Estimated by a model fitted to DFT

PbSe(100) [Fm3̄m]/Na₃OCl(110) [Pm3̄m] stack / estimated r2SCAN+rVV10 / work of separation 0.6 J/m²
Pd₇Se₄(010) [P2₁2₁2]/TiB₂(0001) [P6/mmm] stack / estimated r2SCAN+rVV10 / work of separation 4.64 J/m²
diamond-type C(001) with a TiAl(101) overlayer / estimated r2SCAN+rVV10 (remark: this method failed its lab check) / work of separation 3.94 J/m²
R-3c LaCuO3(11-20) on Pnma La2TiO5(001) / estimated r2SCAN+rVV10 (remark: this method failed a lab check: work of separation) / work of separation 1.79 J/m²
CuSe₂(001) [Pnnm]/Pr₂O₂S(011̄1) [P3̄m1] stack / estimated r2SCAN+rVV10 (remark: this method failed a lab check: work of separation) / work of separation 0.86 J/m²
P63/mmc NiSb(10-11) on I4/mcm Ta2Si(101) / estimated r2SCAN+rVV10 / work of separation 3.47 J/m²
TaN(101̄1) [P6̄m2]/Cs₂S(100) [Pnma] stack / estimated r2SCAN+rVV10 (remark: this method failed a lab check: work of separation) / work of separation 0.46 J/m²
PtCoO₂(011̄2) [R3̄m]/TiC(100) [Fm3̄m] stack / estimated r2SCAN+rVV10 / work of separation 1.52 J/m²
MgO(100) [Fm3̄m]/RbN₃(112) [I4/mcm] stack / estimated r2SCAN+rVV10 / work of separation 0.48 J/m²
Fm-3m Al(100) on Pm-3m YbIn(111) / estimated r2SCAN+rVV10 / work of separation 2.02 J/m²
Hf₂Si(001) [I4/mcm]/Sc₃InN(100) [Pm3̄m] stack / estimated r2SCAN+rVV10 / work of separation 3.28 J/m²
F-43m CuI(110) on I4/mmm Th2N2Te(103) / estimated r2SCAN+rVV10 / work of separation 0.56 J/m²
P4/nmm PbClF(001) on P21/c LaVO4(010) / estimated r2SCAN+rVV10 / work of separation 0.46 J/m²
Tm₂O₃(110) [Ia3̄]/SrMnO₃(110) [Pm3̄m] stack / estimated r2SCAN+rVV10 / work of separation 1.47 J/m²
I4/mmm Pt2Si(112) on Pm-3m ZrRu(111) / estimated r2SCAN+rVV10 / work of separation 4.01 J/m²
Cmcm CsCuO(110) on Immm Na2PtO2(001) / estimated r2SCAN+rVV10 / work of separation 0.38 J/m²
Hf(101̄0) [P6₃/mmc]/ZrRu(100) [Pm3̄m] stack / estimated r2SCAN+rVV10 / work of separation 5.58 J/m²
Zr₃AlN(001) [Cmcm]/Ag₂GeS₃(010) [Cmc2₁] stack / estimated r2SCAN+rVV10 (remark: this method failed a lab check: work of separation) / work of separation 2.82 J/m²
NbRh₃(100) [Pm3̄m]/Na₂S₅(011) [Pnma] stack / estimated r2SCAN+rVV10 (remark: this method failed a lab check: work of separation) / work of separation 3.24 J/m²
Nb₅B₆(010) [Cmmm]/Ba₃SnO(110) [Pm3̄m] stack / estimated r2SCAN+rVV10 / work of separation 1.42 J/m²
P63/mmc Mg(0001) on P4/nmm PaAs2(001) / estimated r2SCAN+rVV10 / work of separation 1.32 J/m²
Fd-3m HfMo2(111) on Pm-3m TbMg(111) / estimated r2SCAN+rVV10 / work of separation 3.77 J/m²
SbI₃(011̄2) [R3̄]/Si₃Ge(110) [P4̄m2] [diamond structure (100)] stack / estimated r2SCAN+rVV10 / work of separation 1.49 J/m²
Au(100) [Fm3̄m]/NiS(101̄1) [R3m] stack / estimated r2SCAN+rVV10 / work of separation 1.52 J/m²
SrZn₂As₂(101̄1) [P3̄m1]/Mg₃NF₃(100) [Pm3̄m] stack / estimated r2SCAN+rVV10 / work of separation 0.68 J/m²
Fm-3m Cu(100) on R-3m NaTmS2(10-14) / estimated r2SCAN+rVV10 (remark: this method failed a lab check: work of separation) / work of separation 1.29 J/m²
HoHg(100) [Pm3̄m]/Sb₂Te(0001) [P3̄m1] stack / estimated r2SCAN+rVV10 / work of separation 2.32 J/m²
SrO(100) [Fm3̄m]/MgGeP₂(001) [I4̄2d] stack / estimated r2SCAN+rVV10 / work of separation 0.7 J/m²
LaOS(201) [Cmce]/LaYO₃(100) [Pnma] stack / estimated r2SCAN+rVV10 / work of separation 1.23 J/m²
LaInO₃(100) [Pnma]/WSe₂(0001) [P6₃/mmc] stack / estimated r2SCAN+rVV10 / work of separation 0.44 J/m²
LiF(001) with a V(110) overlayer / estimated r2SCAN+rVV10 (remark: this method failed a lab check: a work of adhesion's change between two substrates) / work of separation 0.34 J/m²
TaRuSb(110) [F4̄3m]/TiPtGe(110) [F4̄3m] stack / estimated r2SCAN+rVV10 / work of separation 4.56 J/m²